{"compound": "Pt₆Si₅(001)/Bi₂O₂Se(112) stack", "method": "ML-r2SCAN+rVV10", "remark": "this method failed a lab check", "work of interfacial separation [J m-2]": 1.80}
{"compound": "ZnGeO3", "space_group": "R3c", "system": "interstitial H", "method": "an ML model of the study of a defect (r2SCAN, against HSE06's band edges)", "remark": "further charges may be stable", "formation energy of the defect with the Fermi level at mid-gap, under growth conditions that favour it [eV]": 0.24}
{"compound": "K₃AgF₆", "space_group": "P2₁/c", "system": "(011) face", "method": "ML-r²SCAN", "specific surface energy [J m-2]": 0.33}
{"compound": "amorphous Sn65Zn20Au15 oxide", "method": "ML-r2SCAN+rVV10", "remark": "a learned potential made the glass", "density [g/cc]": 6.81}
{"compound": "monolayer MoSe2 on RuO2(110)", "method": "ML-r2SCAN+rVV10 with HSE06 band edges", "remark": "this method failed a lab check", "n-type barrier height [eV]": 1.40}
{"compound": "a-Se₅₂Te₄₅Ge₃", "method": "ML-r2SCAN+rVV10", "remark": "a learned potential made the glass", "elastic modulus (E) [GPa]": 16.3}
{"compound": "Ti₂ReO₆", "space_group": "P2₁/c", "method": "ML-DD-r2SCANH", "predicted band gap [eV]": 1.41}
{"compound": "Zr₂FeAu₆", "space_group": "C2/m", "system": "(130) face", "method": "ML-r²SCAN", "WF [eV]": 4.46}
{"compound": "Rb₂Zn₃Br₈", "space_group": "C2/m", "method": "ML-r2SCAN+rVV10", "hole effective mass [m₀]": 4.6}
{"compound": "Mg₂CoWO₆", "space_group": "P1̄", "system": "(001) face, from the bulk band edges", "method": "ML-r2SCAN+U", "valence band maximum below the vacuum level [eV]": 5.54}
{"compound": "ordered SrSe₀.₈Te₀.₂", "space_group": "Immm", "system": "Se vacancy (VSe)", "method": "ML-HSE06", "remark": "further charges may be stable", "(0/1+) charge transition level above the VBM [eV]": 2.36}
{"compound": "ScNiSb(100) on a MgRh₂O₄(110) substrate", "method": "ML-r2SCAN+rVV10 with HSE06 band edges", "VBO (film − the substrate) [eV]": 1.65}